Estimates from a network trained on simulations for possibly hypothetical materials (not first-principles results)

compound & functional & remark & Schottky barrier height for electrons [eV] \\
\hline
Pm-3m CoGa(110) on Pmn21 Te2SO7(110) & ML-r2SCAN+rVV10 with HSE06 band edges & this method failed a lab check & 2.32 \\
NiTe2(0001) (P-3m1) deposited on MgAl2S4(0001) (R-3m) & ML-r2SCAN+rVV10 with HSE06 band edges & this method failed a lab check & 1.38 \\
Ca(110) (Fm-3m) deposited on 4H SiC(10-10) & ML-r2SCAN+rVV10 with HSE06 band edges & this method failed a lab check & 1.86 \\
NbN(100) (Fm-3m) deposited on Sc2Te3(001) (Fddd) & ML-r2SCAN+rVV10 with HSE06 band edges & this method failed a lab check & 0.16 \\
FeNi(001) (P4/mmm) deposited on LaCuO2(01-12) (R-3m) & ML-r2SCAN+rVV10 with HSE06 band edges & this method failed a lab check & 1.30 \\
TiAl(001) (P4/mmm) deposited on Bi2O2Te(103) (I4/mmm) & ML-r2SCAN+rVV10 with HSE06 band edges & this method failed a lab check & -0.48 \\
NbP(101) (I41md) deposited on ZnS(0001)A (P63mc) & ML-r2SCAN+rVV10 with HSE06 band edges & this method failed a lab check & 1.53 \\
P6/mmm YGa2(10-11) on Pnma SrZrO3(010) & ML-r2SCAN+rVV10 with HSE06 band edges & this method failed a lab check & 1.28 \\
Nb(110) (Im-3m) deposited on SrAl4O7(001) (C2/c) & ML-r2SCAN+rVV10 with HSE06 band edges & this method failed a lab check & 1.46 \\
P4/mmm TiAl(110) on P-3m1 La2O2S(0001), fit 2 & ML-r2SCAN+rVV10 with HSE06 band edges & this method failed a lab check & 0.80 \\
Al(110) (Fm-3m) deposited on SrO(100) (Fm-3m) & ML-r2SCAN+rVV10 with HSE06 band edges & this method failed a lab check & 0.78 \\
Im-3m Nb(110) on Pnma Ca2Ge(011) & ML-r2SCAN+rVV10 with HSE06 band edges & this method failed a lab check & 0.35 \\
WC(10-10) (P-6m2) deposited on InP(110) (F-43m) & ML-r2SCAN+rVV10 with HSE06 band edges & this method failed a lab check & 0.05 \\
MoSi2(101) (I4/mmm) deposited on CaHCl(001) (P4/nmm) & ML-r2SCAN+rVV10 with HSE06 band edges & this method failed a lab check & 2.58 \\
CoSi(110) (P213) deposited on Ca2Pt3O8(0001) (R-3m) & ML-r2SCAN+rVV10 with HSE06 band edges & this method failed a lab check & 1.31 \\
Au(100) (Fm-3m) deposited on Ca2PI(10-14) (R-3m) & ML-r2SCAN+rVV10 with HSE06 band edges & this method failed a lab check & 1.06 \\
NbB(010) (Cmcm) deposited on RbTmO2(0001) (R-3m) & ML-r2SCAN+rVV10 with HSE06 band edges & this method failed a lab check; 4f levels left out & 4.44 \\
I41/amd YSi2(103) on P42/nmc HfO2(100), fit 3 & ML-r2SCAN+rVV10 with HSE06 band edges & this method failed a lab check & 1.88 \\
R-3m Sb(01-15) on F-43m AlSb(100), fit 2 & ML-r2SCAN+rVV10 with HSE06 band edges & this method failed a lab check & 1.11 \\
YP(100) (Fm-3m) deposited on RbF(100) (Fm-3m) & ML-r2SCAN+rVV10 with HSE06 band edges & this method failed a lab check & 1.03 \\
Ni(110) (Fm-3m) deposited on MgH2(101) (P42/mnm) & ML-r2SCAN+rVV10 with HSE06 band edges & this method failed a lab check & 1.72 \\
Cu6Sn5(100) (C2/c) deposited on CuI(110) (F-43m) & ML-r2SCAN+rVV10 with HSE06 band edges & this method failed a lab check & 1.77 \\
Ti8C5(01-12) (R-3m) deposited on YTaO4(001) (P2/c) & ML-r2SCAN+rVV10 with HSE06 band edges & this method failed a lab check & 1.27 \\
Na(110) (Im-3m) deposited on SrN6(001) (Fddd) & ML-r2SCAN+rVV10 with HSE06 band edges & this method failed a lab check & 0.83 \\
Cmcm LaRh(010) on Ibam SiSe2(010) & ML-r2SCAN+rVV10 with HSE06 band edges & this method failed a lab check & 0.58 \\
TiSb2(112) (I4/mcm) deposited on KTbS2(10-14) (R-3m) & ML-r2SCAN+rVV10 with HSE06 band edges & this method failed a lab check; 4f levels left out & 1.02 \\
Os(0001) (P63/mmc) deposited on Sr3GeO(010) (Pnma) & ML-r2SCAN+rVV10 with HSE06 band edges & this method failed a lab check & 1.01 \\
NbN(100) (Fm-3m) deposited on LaYO3(100) (Pnma) & ML-r2SCAN+rVV10 with HSE06 band edges & this method failed a lab check & 2.24 \\
CuAl(001) (C2/m) deposited on SiO2(001) (P41212) & ML-r2SCAN+rVV10 with HSE06 band edges & this method failed a lab check & 3.12 \\
RuO2(110) (P42/mnm) deposited on LaRhO3(001) (Pnma) & ML-r2SCAN+rVV10 with HSE06 band edges & this method failed a lab check & 1.22 \\
Fm-3m VN(100) on Pnma MoO3(100) & ML-r2SCAN+rVV10 with HSE06 band edges & this method failed a lab check & 0.27 \\
P63/mmc Lu(0001) on R3m InSe(0001) & ML-r2SCAN+rVV10 with HSE06 band edges & this method failed a lab check & 0.78 \\